To the reader: each result here is what a machine-learned model estimates the named functional would give, not a calculation or measurement. Some random noise has been added.

At the ML-r2SCAN level, the bulk-to-interface segregation energy for YZn3 on Si(110) with an extra Ag atom between lattice sites at the interface (remark: an idealized interface) is -2.4 eV.
Going by ML-HSE06, the neutral binding energy (referenced to the two isolated neutral defects, positive if pairing is favoured) for the Ba-on-Si substitution directly beside the Zn-on-Si substitution in SiGe, ordered as zinc blende (the real alloy is random) should be 1.1 eV.
Checked the ML-r2SCAN relaxed work of separation (cost per unit area of detaching the film, with the impurity on the more favourable face) for an interface holding F at 1/4 monolayer coverage between Ir(111) and V-ended VB2(0001) (aluminium diboride structure) (remark: not checked against measurements) and got about 3.00 J/m².
Going by ML-r2SCAN, the segregation energy (minimum dopant energy over interface sites minus its energy within the semiconductor) for Se on a host lattice site at the interface between Ti2Cu3 and Si(110) (remark: an idealized interface) should be -2.23 eV.
Based on ML-r2SCAN, the work of separation for the Ta(110)/wurtzite-type BeO(11-20) junction incorporating P impurities at 1.2e15 cm⁻² (remark: not checked against measurements) is estimated at 0.1 J/m².
